Estimated by a model fitted to DFT

Calculations on Be in an interstitial position complexed with an I atom occupying a F lattice site in CaF2 [Fm-3m] with surrogate hybrid DFT (HSE06) (remark: shallow levels aren't counted) yield a (2+/0) thermodynamic transition level above the valence band edge of 6.64 eV.
With ML-hybrid DFT (HSE06), we obtain for a Zr atom occupying a Si lattice site complexed with an Y atom occupying a Si lattice site in β-Si3N4 (remark: shallow levels aren't counted) a (0/1−) thermodynamic transition level above the valence band edge of 0.99 eV.
Calculations on W on B's site next to interstitial Na in h-BN [P63/mmc] with estimated hybrid DFT (HSE06) (remark: shallow levels aren't counted) yield a (2+/1+) thermodynamic transition level above the valence band edge of 2.41 eV.
With estimated hybrid DFT (HSE06), we obtain for a substitutional In atom complexed with a substitutional Al atom in Ge (remark: shallow levels aren't counted) a (0/1−) thermodynamic transition level above the valence band edge of 0.15 eV.
With estimated hybrid DFT (HSE06), we obtain for a Ga atom occupying a C lattice site complexed with a Cl atom occupying a C lattice site in 4H-SiC (remark: shallow levels aren't counted) a (2+/1+) thermodynamic transition level above the valence band edge of 2.21 eV.
With ML-predicted hybrid DFT (HSE06), we obtain for an Y atom occupying a Be lattice site complexed with a Ga atom occupying an O lattice site in bromellite (BeO) (remark: shallow levels aren't counted) a (6+/4+) thermodynamic transition level above the valence band edge of 0.4 eV.
With ML-estimated hybrid DFT (HSE06), we obtain for a Si atom occupying a Zr lattice site complexed with an In atom occupying a Zr lattice site in monoclinic ZrO2 (remark: shallow levels aren't counted) a (2−/3−) thermodynamic transition level above the valence band edge of 5.05 eV.
Calculations on a W atom occupying a Ga lattice site complexed with a Ca atom occupying an In lattice site in InGaZnO4 [P2/m] (ordered alloy phase) with ML-estimated hybrid DFT (HSE06) (remark: shallow levels aren't counted) yield a (2+/1+) thermodynamic transition level above the valence band edge of 2.32 eV.
With ML-predicted hybrid DFT (HSE06), we obtain for interstitial F next to interstitial H in ZnTe [F-43m] (remark: shallow levels aren't counted) a (0/2−) thermodynamic transition level above the valence band edge of 1.67 eV.
With ML-hybrid DFT (HSE06), we obtain for a Te atom occupying an O lattice site complexed with a Ba atom occupying a Hf lattice site in baddeleyite-type HfO2 (remark: shallow levels aren't counted) a (4+/2+) thermodynamic transition level above the valence band edge of 1.47 eV.
With estimated hybrid DFT (HSE06), we obtain for a Si atom occupying a Ge lattice site complexed with a Be atom occupying a Ge lattice site in rutile GeO2 (remark: shallow levels aren't counted) a (1−/2−) thermodynamic transition level above the valence band edge of 1.43 eV.
With ML-predicted hybrid DFT (HSE06), we obtain for Li on La's site next to Sn on La's site in hexagonal La2O3 [P-3m1] (remark: shallow levels aren't counted) a (1−/3−) thermodynamic transition level above the valence band edge of 3.81 eV.
With surrogate hybrid DFT (HSE06), we obtain for Co in an interstitial position complexed with an As atom occupying a Si lattice site in zincblende Si0.5Ge0.5 (ordered alloy phase) (remark: shallow levels aren't counted) a (2+/1+) thermodynamic transition level above the valence band edge of 0.61 eV.
Calculations on an Y atom occupying an Al lattice site complexed with a Li atom occupying an Al lattice site in sapphire (Al2O3) with surrogate hybrid DFT (HSE06) (remark: shallow levels aren't counted) yield a (1+/0) thermodynamic transition level above the valence band edge of 0.83 eV.
Calculations on Ni in an interstitial position complexed with an O antisite on the Ti site in rutile (TiO2) with ML-hybrid DFT (HSE06) (remark: shallow levels aren't counted) yield a (1+/0) thermodynamic transition level above the valence band edge of 2.24 eV.
With surrogate hybrid DFT (HSE06), we obtain for a N atom occupying an O lattice site complexed with a Cd atom occupying a Si lattice site in α-quartz SiO2 (remark: shallow levels aren't counted) a (1−/2−) thermodynamic transition level above the valence band edge of 4.65 eV.